Output of a DFT surrogate (not simulated directly)

At the ML-r2SCAN level, orthorhombic IrNb14Rh in Cmmm shows a resistivity times mean free path along best axis of 6.77 ×10⁻¹⁶ Ω m².

At the ML-r2SCAN level, monoclinic Ni2Sc2Zn in C2/c shows a resistivity times mean free path along best axis of 11.8 ×10⁻¹⁶ Ω m².

According to ML-r2SCAN, triclinic Hf2N7Sc5 in P-1 has a resistivity times mean free path along best axis of 15.8 ×10⁻¹⁶ Ω m².

According to ML-r2SCAN, orthorhombic BiGaTaY4 in Cmcm has a resistivity times mean free path along best axis of 27.5 ×10⁻¹⁶ Ω m².

At the ML-r2SCAN level, orthorhombic BiCY3 in Cmcm shows a resistivity times mean free path along best axis of 18.7 ×10⁻¹⁶ Ω m².

At the ML-r2SCAN level, hexagonal AlMgNi in P-62m shows a resistivity times mean free path along best axis of 10.1 ×10⁻¹⁶ Ω m².

At the ML-r2SCAN level, YCo4Zn in P-6m2 shows a resistivity times mean free path along best axis of 10.1 ×10⁻¹⁶ Ω m².

At the ML-r2SCAN level, orthorhombic Ag4MgSn in Cmmm shows a resistivity times mean free path along best axis of 11.2 ×10⁻¹⁶ Ω m².

At the ML-r2SCAN level, tetragonal C5Co3Lu4Tl3Y8 in P4/mmm shows a resistivity times mean free path along best axis of 34.1 ×10⁻¹⁶ Ω m².

According to ML-r2SCAN, hexagonal RuTe2Zr6 in P-62m has a resistivity times mean free path along best axis of 7.8 ×10⁻¹⁶ Ω m².

At the ML-r2SCAN level, tetragonal Ag3PtSc4 in P4/mmm shows a resistivity times mean free path along best axis of 9.7 ×10⁻¹⁶ Ω m².

According to ML-r2SCAN, TiBIn in P4/nmm has a resistivity times mean free path along best axis of 11.0 ×10⁻¹⁶ Ω m².

According to ML-r2SCAN, orthorhombic Al6CMn4N5 in Cmcm has a resistivity times mean free path along best axis of 20.2 ×10⁻¹⁶ Ω m².

At the ML-r2SCAN level, orthorhombic GeNb2Re in Pnnm shows a resistivity times mean free path along best axis of 12.3 ×10⁻¹⁶ Ω m².

According to ML-r2SCAN+U, trigonal Fe2La3MgO9 in P-3m1 has a resistivity times mean free path along best axis of 59.4 ×10⁻¹⁶ Ω m².

According to ML-r2SCAN, monoclinic B3Rh4Sr2 in C2 has a resistivity times mean free path along best axis of 18.3 ×10⁻¹⁶ Ω m².

According to ML-r2SCAN, V2AuAs2 in Cmmm has a resistivity times mean free path along best axis of 16.3 ×10⁻¹⁶ Ω m².

According to ML-r2SCAN, orthorhombic Co3Fe4Pt in Pmma has a resistivity times mean free path along best axis of 9.8 ×10⁻¹⁶ Ω m².

According to ML-r2SCAN, orthorhombic CLiN4Zr2 in Cmcm has a resistivity times mean free path along best axis of 16.0 ×10⁻¹⁶ Ω m².

According to ML-r2SCAN, rhombohedral Ag6Se8Sm in R-3 has a resistivity times mean free path along best axis of 26.4 ×10⁻¹⁶ Ω m².

At the ML-r2SCAN level, Ni5MoGe2 in I4/mmm shows a resistivity times mean free path along best axis of 11.6 ×10⁻¹⁶ Ω m².

At the ML-r2SCAN level, orthorhombic Ga3PPt4Sr2 in Imm2 shows a resistivity times mean free path along best axis of 13.3 ×10⁻¹⁶ Ω m².

At the ML-r2SCAN level, rhombohedral C3NTi8 in R-3m shows a resistivity times mean free path along best axis of 14.3 ×10⁻¹⁶ Ω m².

At the ML-r2SCAN level, La2PtZn3Ge4 in P4/mmm shows a resistivity times mean free path along best axis of 16.9 ×10⁻¹⁶ Ω m².